Approximate values from a learned model for real and hypothetical materials (not first-principles results):

crystal & space group & case & theory & remark & result \\
\hline
AsON & P2$_{1}$/c, no. 14 & - & ML-r2SCAN & without LO-TO splitting & highest zone-center phonon frequency 1240 cm⁻¹ \\
tin selenide (SnSe) & Fm$\bar{3}$m, no. 225 & (110) face & ML-RPBE & - & adsorption energy of CO by RPBE 0.02 eV \\
glassy Lu-doped SiO$_{2}$ (16 cation % Lu) & - & - & ML-r²SCAN with HSE06's shift & a learned potential made the glass; this method failed a lab check & estimated Tauc gap 6.66 eV \\
RbTlGaAlS4 & C2/c & - & ML-r2SCAN & - & mean electron effective mass 0.87 electron masses \\
cubic MgAg(111)/tetragonal HgI$_{2}$(001) contact & - & - & ML-r²SCAN+rVV10 with HSE06 band edges & this method failed a lab check & electron barrier 0.03 eV \\
LiAcOBr$_{2}$ & P$\bar{4}$m2, no. 115 & - & ML-r2SCAN & - & electronic permittivity 3.65 \\
monolayer PdSe$_{2}$ supported on Mg(10$\bar{1}$0) & - & - & ML-r²SCAN+rVV10 with HSE06 band edges & this method failed a lab check & electron barrier 0.84 eV \\
Hf$_{4}$NiFe intermetallic & I422, no. 97 & (110) face & ML-r2SCAN & - & work function 3.55 eV \\
Ge7F16 & Cc & - & ML-r²SCAN and r²SCAN+rVV10 & - & static dielectric constant 20.9 \\
film of YPb$_{2}$ on β-Ga$_{2}$O$_{3}$(001) & - & - & ML-r²SCAN with HSE06 band edges & this method failed a lab check & electron barrier -0.10 eV \\
Si/Al$_{0.75}$Ga$_{0.25}$As heterojunction on a (110) Ge substrate & - & - & ML-HSE06 with spin–orbit coupling & this method failed a lab check & electron barrier from the first layer into the second 0.56 eV \\
TiTeSe & C2/m, no. 12 & - & ML-r²SCAN+rVV10 & - & formation energy -1.08 eV per atom \\
Al$_{3}$Te$_{3}$I & Pnma, no. 62 & (112) face & ML-r²SCAN+rVV10 & - & surface energy 0.37 J/m² \\
RbTaMoSeS3 & Pmm2 & (112) surface & ML-r²SCAN+rVV10 & - & ionization potential 4.12 eV \\
magnesium nickel germanide (MgNi$_{5}$Ge$_{2}$) & Immm, no. 71 & (015) face & ML-r2SCAN & - & surface energy 1.53 J/m² \\
monolayer h-BN supported on Ca$_{2}$N & - & - & ML-r²SCAN+rVV10 with HSE06 band edges & this method failed a lab check & electron barrier 1.95 eV \\
monolayer SnS$_{2}$ supported on Tl(0001) & - & - & ML-r²SCAN+rVV10 & - & unrelaxed work of separation 0.61 J/m² \\
Li2Co(SO4)2 & C2/c & (111) surface, from the bulk band edges & ML-HSE06 & - & ionization potential 7.79 eV \\
amorphous Hf63Zr28Si6Ti3 oxide & - & - & ML-r2SCAN & a learned potential made the glass & static dielectric constant 19.5 \\
Ga$_{4}$RuPd intermetallic & Im$\bar{3}$, no. 204 & - & ML-r2SCAN & - & plasma frequency 4.00 eV \\
Fe$_{2}$SiS$_{4}$ & P$\bar{4}$2m, no. 111 & (201) face & ML-r2SCAN & - & ionization potential 5.42 eV \\
SiC & Pnnm, no. 58 & boron-for-carbon substitution, growth conditions most conducive to defect formation & ML-r²SCAN with HSE06 band edges & further charges may be stable & formation energy with Fermi level in mid gap 1.41 eV \\
monolayer α-In$_{2}$Se$_{3}$ (tetrahedral In down) supported on Ti(11$\bar{2}$0) & - & - & ML-r²SCAN+rVV10 with HSE06 band edges & this method failed a lab check & electron barrier 0.40 eV \\
Ba$_{2}$SrBi$_{2}$ intermetallic & P$\bar{3}$m1, no. 164 & - & ML-r²SCAN and r²SCAN+rVV10 & - & electronic permittivity 9.9 \\